A fitted model's guesses for known or invented materials

ML-HSE06 hybrid DFT run on LiDyS2 in P21/c finished: ε_inf = 5.22
ML-r2SCAN meta-GGA run on SiSeO4 in P21/m finished: ε_inf = 2.91
ML-PBEsol+U run on Ni2OsS2O2 in P212121 finished: ε_inf = 14.5
ML-HSE06 hybrid DFT run on AlSiTe3 in P-31m finished: ε_inf = 9.2
ML-HSE06 hybrid DFT run on Sr4TaVO8 in Cmmm finished: ε_inf = 3.93
ML-HSE06 hybrid DFT run on BaCr2S4 in Pmmn finished: ε_inf = 6.28
ML-r2SCAN and r2SCAN+rVV10 run on Rb2Ba3I8·H2O in Cm finished: ε_inf = 3.30
ML-r2SCAN meta-GGA run on CaSc2Pb2O6 in P-1 finished: ion-clamped dielectric constant (r²SCAN) = 4.90
ML-r2SCAN+U and HSE06 run on Cs3CrTe3 in C2/m finished: ε_inf = 4.61
ML-r2SCAN meta-GGA run on Cs2ZnSnSe4 in I-42m finished: ion-clamped dielectric constant (r²SCAN) = 4.90
ML-r2SCANh run on SrInTaO5 in C2/c finished: ε_inf = 3.77
ML-r2SCAN and HSE06 run on double perovskite Sr2TmRuO6 finished: ε_inf = 4.81
ML-r2SCAN meta-GGA run on NaCdAlS3 in Cc finished: ε_inf = 4.19
ML-HSE06 hybrid DFT run on TbCuS2 in Cmcm finished: ε_inf = 6.98
ML-r2SCAN meta-GGA run on Mg8SiGe7S24 in C2/m finished: ion-clamped dielectric constant (r²SCAN) = 5.17
ML-HSE06 hybrid DFT run on SrPtAsO6 in P1 finished: ε_inf = 5.23
ML-r2SCAN meta-GGA run on TcTe7S4O27Cl in P1 finished: ε_inf = 3.83
ML-r2SCAN meta-GGA run on Ba2Mg2BrF7 in P21/m finished: ε_inf = 2.50
ML-r2SCAN and r2SCAN+rVV10 run on Sr2CaSb2 in Ibam finished: ε_inf = 7.85
ML-r2SCAN meta-GGA run on Hf2Ti2Nb2AlGaO16 in P-1 finished: ε_inf = 5.22
ML-HSE06 hybrid DFT run on Sr2MnS3 in Pnma finished: ε_inf = 4.79
ML-HSE06 hybrid DFT run on Cs5KTi2O7 in P21 finished: ε_inf = 2.89
ML-HSEsol run on Ga2GeTe in P-4m2 finished: ε_inf = 13.0
ML-r2SCAN meta-GGA run on CsScO2 in Pbca finished: ε_inf = 3.30
ML-HSE06 hybrid DFT run on Rb2LiCoF6 in Immm finished: ε_inf = 2.30
ML-r2SCAN meta-GGA run on GeSiS4 in I-4 finished: ion-clamped dielectric constant (r²SCAN) = 5.18
ML-HSE06 hybrid DFT run on Ni3DyRhO6 in R-3c finished: ε_inf = 5.20
ML-r2SCAN meta-GGA run on Y4Ti3SiO14 in R-3m finished: ion-clamped dielectric constant (r²SCAN) = 4.99
ML-r2SCAN and HSE06 run on RbScO2 in Pna21 finished: ε_inf = 2.85
ML-r2SCAN meta-GGA run on Mg2SbN3 in Cc finished: ion-clamped dielectric constant (r²SCAN) = 5.15
ML-HSE06, on the structure from r2SCAN+U run on Pr2NiO4 in Cmce finished: ε_inf = 4.59
ML-r2SCAN meta-GGA run on SrB2O4 in I41/acd finished: ε_inf = 2.67